{"compound": "monoclinic LiLaTi2Al2HgTe10", "space_group": "P21/c, monoclinic", "method": "ML-r2SCAN+rVV10", "vibrational free energy (200 K) [meV/atom]": -10.1}
{"compound": "trigonal IrPt2O6", "space_group": "P-31m, trigonal", "method": "ML-r2SCAN+U", "vibrational free energy (200 K) [meV/atom]": 68.0}
{"compound": "Zr5Mg3F12", "space_group": "P-62m", "method": "ML-r2SCAN meta-GGA", "vibrational free energy (200 K) [meV/atom]": 38.5}
{"compound": "hexagonal Ta5Si2Pd", "space_group": "P63/mcm, hexagonal", "method": "ML-r2SCAN meta-GGA", "vibrational free energy (200 K) [meV/atom]": 13.5}